Machine-learning estimates for materials that may not exist (not calculations)

monoclinic O7 Re1 Sr1 Te1 (#14), temperature: 300 K; ML-r²SCAN; isotope-pure lattice thermal conductivity (LTC) 1.4 W/(m K)
rhombohedral Cr1 H3 S3 (#148), temperature: 300 K; ML-r²SCAN; isotope-pure lattice thermal conductivity (LTC) 8 W/(m K)
tetragonal Fr1 Hg2 O12 Sr2 V3 (#142), temperature: 300; ML-r²SCAN; r2SCAN-BTE orientationally averaged lattice thermal conductivity at room temperature in the isotopically pure limit 1.1 W/(m K)
triclinic C18H20N2Se2 (#2); ML-r2SCAN+rVV10; r2SCAN-BTE orientationally averaged lattice thermal conductivity at room temperature in the isotopically pure limit 1.6 W/(m K)
rhombohedral ordered Mg0.8Cd0.2Se (#160), temperature: 300 K; ML-r2SCAN+rVV10; isotope-pure lattice thermal conductivity (LTC) 10 W/(m K)
rhombohedral Mg1 O3 Sr1 (#146); ML-r²SCAN; r2SCAN-BTE orientationally averaged lattice thermal conductivity at room temperature in the isotopically pure limit 4 W/(m K)
monoclinic dizinc pyrophosphate (#14), temperature: 300 K; ML-r2SCAN+U; isotope-pure lattice thermal conductivity (LTC) 2.0 W/(m K)
rhombohedral Ga1 Sb1 Se1 Zn1 (#160); ML-r2SCAN+rVV10; r2SCAN-BTE orientationally averaged lattice thermal conductivity at room temperature in the isotopically pure limit 12 W/(m K)
trigonal Ba1 Be2 P2 (#164), temperature: 300 K; ML-r²SCAN; isotope-pure lattice thermal conductivity (LTC) 10 W/(m K)
orthorhombic Ba1 Cr2 S4 (#59), temperature: 300 K; ML-r²SCAN; isotope-pure lattice thermal conductivity (LTC) 7 W/(m K)
monoclinic H6 La1 Li3 (#6), temperature: 300 K; ML-r²SCAN; isotope-pure lattice thermal conductivity (LTC) 4 W/(m K)
monoclinic Hf1 Pd2 Se6 (#5), temperature: 300 K; ML-r2SCAN+rVV10; isotope-pure lattice thermal conductivity (LTC) 6 W/(m K)
tetragonal Ge1 In2 Se1 (#122), temperature: 300 K; ML-r2SCAN+rVV10; isotope-pure lattice thermal conductivity (LTC) 6 W/(m K)
monoclinic Ce1 Li2 Te4 Y1 (#10), temperature: 300; ML-r2SCAN+rVV10; r2SCAN-BTE orientationally averaged lattice thermal conductivity at room temperature in the isotopically pure limit 1.8 W/(m K)
rhombohedral boron monophosphide (#160), temperature: 300; ML-r2SCAN+rVV10; r2SCAN-BTE orientationally averaged lattice thermal conductivity at room temperature in the isotopically pure limit 323 W/(m K)
BaZn(O2)2 (I-42d), at 300 K; ML-r²SCAN; isotope-pure lattice thermal conductivity (LTC) 2.0 W/(m K)
orthorhombic O5 Y2 Zr1 (#62), temperature: 300 K; ML-r²SCAN; isotope-pure lattice thermal conductivity (LTC) 6 W/(m K)
triclinic Cd7 Cs7 Se22 Tl7 (#1), temperature: 300; ML-r2SCAN+rVV10; r2SCAN-BTE orientationally averaged lattice thermal conductivity at room temperature in the isotopically pure limit 0.26 W/(m K)
orthorhombic Ge1 Sr2 Te4 (#40); ML-r2SCAN+rVV10; r2SCAN-BTE orientationally averaged lattice thermal conductivity at room temperature in the isotopically pure limit 0.5 W/(m K)
monoclinic Ag1 S1 Te1 Tl1 (#9), temperature: 300 K; ML-r²SCAN; isotope-pure lattice thermal conductivity (LTC) 0.7 W/(m K)
orthorhombic Ag1 Ca1 Cl4 Na1 (#74), temperature: 300 K; ML-r2SCAN+rVV10; isotope-pure lattice thermal conductivity (LTC) 0.8 W/(m K)
TlCuSe4 (P212121), temperature: 300; ML-r2SCAN+rVV10; r2SCAN-BTE orientationally averaged lattice thermal conductivity at room temperature in the isotopically pure limit 0.4 W/(m K)
orthorhombic Cu2 Ge1 Se4 Sr1 (#40); ML-r²SCAN; r2SCAN-BTE orientationally averaged lattice thermal conductivity at room temperature in the isotopically pure limit 1.2 W/(m K)
trigonal Ca3 Li2 P4 Zn2 (#164), temperature: 300 K; ML-r²SCAN; isotope-pure lattice thermal conductivity (LTC) 4 W/(m K)
monoclinic In2 Mg3 P4 (#8), temperature: 300 K; ML-r²SCAN; isotope-pure lattice thermal conductivity (LTC) 4 W/(m K)
triclinic C10H6N2O2 (#2), temperature: 300 K; ML-r²SCAN; isotope-pure lattice thermal conductivity (LTC) 2.4 W/(m K)
orthorhombic Ag1 La1 Se2 (#19), temperature: 300 K; ML-r2SCAN+rVV10; isotope-pure lattice thermal conductivity (LTC) 0.8 W/(m K)
orthorhombic Ag6 Be2 Cd1 Si3 Te12 (#74); ML-r2SCAN+rVV10; r2SCAN-BTE orientationally averaged lattice thermal conductivity at room temperature in the isotopically pure limit 0.5 W/(m K)
monoclinic Ag1 Al1 Ge2 Hg2 Li4 O10 (#15); ML-r²SCAN; r2SCAN-BTE orientationally averaged lattice thermal conductivity at room temperature in the isotopically pure limit 2.0 W/(m K)
monoclinic Al4 Ge3 Li4 O16 Si1 (#15), temperature: 300 K; ML-r²SCAN; isotope-pure lattice thermal conductivity (LTC) 5 W/(m K)
orthorhombic copper chromium diselenide (#72), temperature: 300 K; ML-r2SCAN+rVV10; isotope-pure lattice thermal conductivity (LTC) 3 W/(m K)
rhombohedral ordered Sr0.5Ca0.5O (#166), temperature: 300 K; ML-r2SCAN+rVV10; isotope-pure lattice thermal conductivity (LTC) 10 W/(m K)